A fitted model's guesses for real and hypothetical materials (not calculations):

KCuO2 (space group C2/m), at 300 K
functional: ML-r2SCAN
κph ∥ c: 7.2 W m-1 K-1

Y6Mg5Ga (space group Immm)
functional: ML-r2SCAN
intensity reflection coefficient at 550 nm: 53.7 %

tetragonal V5Ir4Ge (space group P4/mmm, #123)
functional: ML-r2SCAN
bulk resistivity × electron mean free path: 10.4 ×10⁻¹⁶ Ω m²

monoclinic Pu2Cr2O7 (space group C2/m, #12)
functional: ML-r²SCAN+U
energy distance to the next-lowest conduction band with the same spin orientation: 0.08 eV

monoclinic V2Cr2CdTe4S4 (space group C2/c, #15)
functional: ML-r2SCAN
K/μ: 2.11

monoclinic Na4CaGe2S6 (space group C2, #5)
functional: ML-r2SCAN
r2SCAN-calculated gap in the absence of spin-orbit effects: 3.01 eV

tetragonal Mg5Pd4Ga (space group P4/mmm, #123)
functional: ML-r2SCAN
bulk modulus (K): 89 GPa

tetragonal Ba3Mg7Cu12B13 (space group P42/n, #86)
functional: ML-r2SCAN
transport spin polarisation: 7 %